Predictions of a model fitted to DFT for materials that may not exist (not calculations):

- Na10Mg3SbBrCl12 (P2_12_12_1): ML-r2SCAN shifted to the HSE06 gap V_d 16.1